Properties predicted by machine learning for materials that may not exist

ML-r2SCAN+rVV10 run on HfMo₆S₈ [P1̄], 300 K finished: monoisotopic lattice thermal conductivity = 3.06 W/(m·K)
ML-r2SCAN meta-GGA run on Zr₂TiGa₆O₁₅ [P4], 300 K finished: monoisotopic lattice thermal conductivity = 3.9 W/(m·K)
ML-r2SCAN meta-GGA run on Cd₂GeS₄ [I4̄2m], 300 K finished: monoisotopic lattice thermal conductivity = 4.2 W/(m·K)
ML-r2SCAN+rVV10 run on Hf₂MgZn₂HgS₈ [P1̄], 300 K finished: monoisotopic lattice thermal conductivity = 1.83 W/(m·K)
ML-r2SCAN meta-GGA run on Cs3InTe3 [P21/c] finished: isotopically pure average lattice thermal conductivity at 300 K (r2SCAN, BTE) = 0.240 W/(m·K)
ML-r2SCAN meta-GGA run on BaSrCuO3 [C2/m], at 300 K finished: monoisotopic lattice thermal conductivity = 5.3 W/(m·K)
ML-r2SCAN+U run on MgCoSiO₄ [Pnma], 300 K finished: monoisotopic lattice thermal conductivity = 7.7 W/(m·K)
ML-r2SCAN meta-GGA run on Y₂ZnSe₄ [P6₃mc], 300 K finished: monoisotopic lattice thermal conductivity = 3.3 W/(m·K)
ML-r2SCAN meta-GGA run on LaOF [R-3m], at 300 K finished: monoisotopic lattice thermal conductivity = 6.9 W/(m·K)
ML-r2SCAN meta-GGA run on In₃AlP₄ [I4̄2m], 300 K finished: monoisotopic lattice thermal conductivity = 34 W/(m·K)
ML-r2SCAN meta-GGA run on Cu₂OsHfS₄ [I4̄2m], 300 K finished: monoisotopic lattice thermal conductivity = 2.51 W/(m·K)
ML-r2SCAN meta-GGA run on ScFe(BS3)2 [R-3], at 300 K finished: monoisotopic lattice thermal conductivity = 5.9 W/(m·K)